{"formula": "(Nb2O5)0.62(Ga2O3)0.38 glass", "xc": "ML-r²SCAN", "remark": "a learned potential made the glass", "low-frequency dielectric constant": 16}
{"formula": "La2SnO4 (lanthanum tin oxide)", "sg": "C2/c, no. 15", "case": "point defect V(O)", "xc": "ML-HSE06", "remark": "further charges may be stable", "(+/0) defect level above the top of the valence band [eV]": 1.9}
{"formula": "CaCN2(01-12) on ScAlN2(010) [wurtzite (10-10)], lattice match 2", "xc": "ML-r2SCAN+rVV10 with HSE06 band edges", "band offset VBM(CaCN2) − VBM(ScAlN2) [eV]": -0.9}
{"formula": "Li8Ga7NbO16", "sg": "R-3m", "case": "(01-12) surface", "xc": "ML-r²SCAN", "γ_surf [J m⁻²]": 0.9}
{"formula": "In2Sn2O7", "sg": "Fd-3m", "xc": "ML-r²SCAN", "hole effective mass m_h* [m₀]": 3.1}
{"formula": "(Al2O3)0.333(CaO)0.547(TiO2)0.12 glass", "xc": "ML-r2SCAN with HSE06's shift", "remark": "a learned potential made the glass; this method failed a lab check", "predicted Tauc optical gap [eV]": 4.9}
{"formula": "SnCoCd2TaO8", "sg": "C2/c, no. 15", "xc": "ML-r²SCAN", "remark": "without LO-TO splitting", "highest-frequency Γ mode without LO–TO splitting [cm^-1]": 793}
{"formula": "Ti-Nb-Bi compound TiNbBi2", "sg": "P4mm, no. 99", "xc": "ML-r2SCAN, from the Fermi surface", "average Drude plasma frequency [eV]": 4.0}